Properties predicted by machine learning for known or invented materials (not simulated directly)

[ML-DFT-r2SCAN] body-centered cubic Nb, single lanthanum impurity atom: heat of solution from its element = 2.02 eV
[ML-r2SCAN+rVV10 with HSE06 band edges] hexagonal CuAlO2(11-20) with a fcc Au(100) overlayer, fit 2 (remark: this method failed a lab check): electron barrier = 2.22 eV
[ML-r2SCAN on a learned potential's paths] LaYO3 (space group Pnma, No. 62), La vacancy (V_La) diffusion, ion charge: 3, path: the easiest: migration barrier = 3.15 eV
[ML-DFT-PBEsol] Zr8V6Co4Cu3Pd7 (space group I4/mmm, No. 139): shear modulus = 59 GPa
[ML-DFT-HSE06] Mg3ZnTe4 (space group P-43m): electronic permittivity = 5.51
[ML-r2SCAN+rVV10 with HSE06 band edges] P63/mmc Ti3Al(0001) on Pca21 ZrO2(210) (remark: this method failed a lab check): electron barrier = 0.94 eV
[ML-r2SCAN+rVV10] amorphous Te-Ge-Si (37 at.% Ge and 19 at.% Si, balance Te) (remark: a learned potential made the glass): formation energy = 0.09 eV/atom
[ML-DFT-r2SCAN] Ga2MoO6 (space group C2/c, No. 15), Ga_Mo–Mo_Ga double antisite, charge: 0: energy to exchange two nearby atoms = 2.00 eV
[ML-r2SCAN+rVV10] Ta2ON2 (space group P31m), (11-20) surface: surface energy = 2.34 J/m²
[ML-DFT-r2SCAN] LaIr5 on top of CdZnTe2(001): interface energy = -0.45 J/m²
[an ML model of a learned potential] amorphous Si14As9Sb11Te52S14: density = 4.63 g/cm³
[ML-HSE06 on a learned potential's paths] TcTe2 (space group R3m, No. 160), interstitial Te diffusion, path: the easiest: migration barrier = 0.22 eV